Crystal & Symmetry & Functional & Result \\
\hline
ScMn6In6 & R3c & ML-DFT (r2SCAN) & transport spin polarisation 22 % \\
Zn$_{2}$W$_{3}$O$_{8}$ & P6$_{3}$mc & ML-r²SCAN+U & band-gap shift per unit pressure -1 meV/GPa \\